Surrogate-model predictions

Task: estimate the estimated r2SCAN+rVV10 result for the indium(101)/lanthanum scandate (001) (orthorhombic perovskite structure) interface (remark: this method failed a lab check: a work of adhesion's change between two substrates).
Answer: work of separation 0.8 J/m²

Q: What does estimated r2SCAN+rVV10 give for orthorhombic scandium digermanide (001) on a trigonal Sb₂Te(0001) substrate?
A: The work of separation is 0.8 J/m².

Q: What does estimated r2SCAN+rVV10 give for hexagonal InGaO₃(0001) on a cubic sodium chloride (110) substrate?
A: The work of separation is 0.5 J/m².

Q: What does estimated r2SCAN+rVV10 give for Fm-3m KF(100) on F-43m BeTe(100)?
A: The work of separation is 0.2 J/m².

Task: estimate the estimated r2SCAN+rVV10 result for the lithium(110)/Pb-terminated lead titanate (100) (tetragonal perovskite structure) interface (remark: this method failed a lab check: a work of adhesion's change between two substrates).
Answer: work of separation 1 J/m²

Task: estimate the estimated r2SCAN+rVV10 result for Pm-3m HoHg(110) on Fm-3m Rh(110).
Answer: work of separation 4.2 J/m²

Q: What does estimated r2SCAN+rVV10 give for body-centered cubic vanadium(110) on an orthorhombic ScAlN₂(100) [wurtzite (11-20)] substrate (remark: this method failed a lab check: work of separation)?
A: The work of separation is 3.5 J/m².

Task: estimate the estimated r2SCAN+rVV10 result for orthorhombic dinickel silicide (100) on a tetragonal niobium arsenide (001) substrate.
Answer: work of separation 4.3 J/m²

Task: estimate the estimated r2SCAN+rVV10 result for cubic SrMg(111) on a high-temperature hexagonal barium aluminate (101̄0) substrate (remark: this method failed a lab check: work of separation).
Answer: work of separation 1.8 J/m²

Q: What does estimated r2SCAN+rVV10 give for cubic YMg(100) on a body-centered cubic radium(110) substrate?
A: The work of separation is 1 J/m².

Q: What does estimated r2SCAN+rVV10 give for α-Ga(001) on a β-Co(100) substrate?
A: The work of separation is 3.4 J/m².

Q: What does estimated r2SCAN+rVV10 give for rhombohedral RbHoS₂(0001) on a hexagonal lanthanum fluoride selenide (101̄2) substrate?
A: The work of separation is 0.5 J/m².